Task: estimate the ML-r2SCAN result for TbNi3Sb2 in C2/m.
Answer: product of resistivity and mean free path 21.1 ×10⁻¹⁶ Ω m²

Q: What does ML-r2SCAN give for Nb12AgSn3 in Pmmm, no. 47?
A: The product of resistivity and mean free path is 15.2 ×10⁻¹⁶ Ω m².